Estimated by a model fitted to DFT

| Compound | Case | Functional | Migration energy [eV] |
|---|---|---|---|
| LiTaO3 | interstitial Fe with charge +3, rhombohedral | surrogate r2SCAN | 1.93 |